# Approximate values from a learned model for real and hypothetical materials

Crystal, Space group, Case, Method, Remark, Result
TaMnBaN3, #4, "(10-1)-oriented surface, from the bulk band edges", ML-HSE06, -, ionisation energy 3.00 eV
AuPt8Ba3, #160, -, ML-r2SCAN, -, ħω_p 3.56 eV
a-SiO2/a-HfO2 heterostructure with a ternary oxide interlayer of 75 cation% Al and 25 cation% La, -, -, ML-r2SCAN, a learned potential made the glass; this method failed a lab check; the HfO2 is largely crystalline, threshold voltage shift -0.162 V
HfY6O12, #148, "Hf/Y site exchange, charge: 0", ML-r2SCAN, -, total energy change on exchanging the positions of two nearby atoms 0.13 eV
Pd2Ca3, #148, (11-20)-oriented surface, ML-PBEsol, -, workfunction 2.73 eV
Si3PdGa4, #139, -, ML-r2SCAN, -, intrinsic resistivity at 300 K 22.0 uOhm cm
VMn6N12, #148, (21-34)-oriented surface, ML-r2SCAN, -, workfunction 4.80 eV
"SrHfO3–SrZr0.5Sn0.5O3 heterointerface, (001) orientation, at the in-plane lattice constant of NdGaO3", -, -, an ML model of a dielectric-dependent hybrid+SOC, this method failed a lab check, E_v(SrHfO3) - E_v(SrZr0.5Sn0.5O3) 0.29 eV
Ni(111) on Al2SiO5(001) (andalusite structure), -, -, ML-r2SCAN+rVV10, this method failed a lab check, work of separation (WoS) 1.08 J/m2
a-Si0.15Sb0.66Te0.19, -, -, ML-r2SCAN+rVV10, a learned potential made the glass, Young modulus 29.4 GPa
Ta2Lu2MgC2, #194, -, ML-r2SCAN, -, enthalpy of formation -0.46 eV atom⁻¹
Cd5Au2Ba, #71, "neutral vacant cadmium site (Va_Cd), Cd-rich growth conditions", ML-r2SCAN, -, energy of formation 0.68 eV
Ga2CuAgO4, #187, "Ag/Cu site exchange, charge: 0", ML-r2SCAN, -, total energy change on exchanging the positions of two nearby atoms 0.23 eV
BiRbTe2, #166, -, ML-HSE06, -, estimated bandgap 1.58 eV
MgCa2BaGe2O8, #147, "oxygen-site nitrogen (N_O), growth conditions giving the lowest defect formation energy", ML-r2SCAN with HSE06 band edges, further charges may be stable, midgap formation energy 2.59 eV
In0.6875Ga0.3125As/InAs0.9375P0.0625 on InP(001), -, -, ML-HSE06+SOC, this method failed a lab check, E_c(InAs0.9375P0.0625) - E_c(In0.6875Ga0.3125As) -0.03 eV